Estimated by a model fitted to DFT

At the surrogate r2SCAN+rVV10 level, InN(0001)B/AgBr(111) shows a work of separation per unit area of 1.17 J/m².
At the surrogate r2SCAN+rVV10 level, LaNbO4(22-1)/MgBr2(0001) shows a work of separation per unit area of 0.32 J/m².
At the surrogate r2SCAN+rVV10 level, Gd2BiO2(001)/KMgH3(100) (remark: this method failed a lab check: work of separation) shows a work of separation per unit area of 0.97 J/m².
According to surrogate r2SCAN+rVV10, P-43m Cu3TaS4(110) on P4/nmm BiOF(001) has a work of separation per unit area of 0.46 J/m².
At the surrogate r2SCAN+rVV10 level, P(010)/BaMg2P2(10-11) shows a work of separation per unit area of 0.52 J/m².
At the surrogate r2SCAN+rVV10 level, V5Si3(110)/Nb3Sn(110) shows a work of separation per unit area of 4.96 J/m².
At the surrogate r2SCAN+rVV10 level, AuSn4(010)/CaS(100) (remark: this method failed a lab check: work of separation) shows a work of separation per unit area of 0.59 J/m².
According to surrogate r2SCAN+rVV10, Li(111)/Na(110) has a work of separation per unit area of 0.61 J/m².
At the surrogate r2SCAN+rVV10 level, Fd-3m SrPd2(100) on Im-3m V(110) shows a work of separation per unit area of 3.18 J/m².
According to surrogate r2SCAN+rVV10, TaIr3(111)/RuGa2(001) (remark: this method failed a lab check: work of separation) has a work of separation per unit area of 4.72 J/m².
At the surrogate r2SCAN+rVV10 level, ErMg(110)/ScTaO4(110) (remark: this method failed a lab check: work of separation) shows a work of separation per unit area of 2 J/m².
At the surrogate r2SCAN+rVV10 level, Ir(110)/Cs2P3(001) (remark: this method failed a lab check: work of separation) shows a work of separation per unit area of 0.66 J/m².
According to surrogate r2SCAN+rVV10, tetragonal MoO2(100)/LiF(100) (remark: this method failed a lab check: work of separation) has a work of separation per unit area of 0.17 J/m².
At the surrogate r2SCAN+rVV10 level, KO(111)/GaAs(111)B shows a work of separation per unit area of 0.86 J/m².
At the surrogate r2SCAN+rVV10 level, NaBr(100)/SnO(001) shows a work of separation per unit area of 0.2 J/m².
According to surrogate r2SCAN+rVV10, ScSi(010)/W2B(211) has a work of separation per unit area of 3.34 J/m².
At the surrogate r2SCAN+rVV10 level, P63/mmc Ti2InN(0001) on Immm V3B4(112) shows a work of separation per unit area of 4.79 J/m².
According to surrogate r2SCAN+rVV10, the interface between Al(001) and IrO2(100) (rutile structure) (remark: this method has passed no lab check, and failed one on pairs that react) has an interface separation energy of 4.82 J/m².
At the surrogate r2SCAN+rVV10 level, CuInTe2(110)/TlBiS2(10-14) shows a work of separation per unit area of 0.5 J/m².
At the surrogate r2SCAN+rVV10 level, R-3 MgPdF6(01-12) on Pmc21 AlGaN2(010) [wurtzite (10-10)] shows a work of separation per unit area of 1.21 J/m².
At the surrogate r2SCAN+rVV10 level, Mg(10-11)/Dy(0001) shows a work of separation per unit area of 1.75 J/m².
According to surrogate r2SCAN+rVV10, WN(0001)/GaSb(111)B (remark: this method failed a lab check: work of separation) has a work of separation per unit area of 3.04 J/m².
At the surrogate r2SCAN+rVV10 level, ThSe(100)/AlNbO4(001) (remark: this method failed a lab check: work of separation) shows a work of separation per unit area of 0.87 J/m².
According to surrogate r2SCAN+rVV10, DyH2(111)/SiS2(100) (remark: this method failed a lab check: work of separation) has a work of separation per unit area of 0.43 J/m².